Estimated by a model fitted to DFT

ML-r2SCAN+rVV10 run on cubic TaN(100) on top of Ti5Se4(110) finished: separation work = 1.24 J/m2
ML-r2SCAN+rVV10 run on Cu3Sn(001) on top of ZnWO4(110) (remark: this method failed a lab check: work of separation) finished: separation work = 0.94 J/m2
ML-r2SCAN+rVV10 run on Nb2B3(010) on top of VIr3(110) finished: separation work = 4.98 J/m2
ML-r2SCAN+rVV10 run on YPd3(111) on top of Au(100) finished: separation work = 2.93 J/m2
ML-r2SCAN+rVV10 run on I-42d AgAlS2(101) on Pbcn Rh2S3(001) finished: separation work = 0.88 J/m2
ML-r2SCAN+rVV10 run on Pnma Pt2Ge3(001) on Fm-3m Ca(111) finished: separation work = 2.4 J/m2
ML-r2SCAN+rVV10 run on SiO2(001) [P41212] on top of BaHI(001) finished: separation work = 0.56 J/m2
ML-r2SCAN+rVV10 run on AgCu2PS4(010) on top of SrV2O6(100) finished: separation work = 0.34 J/m2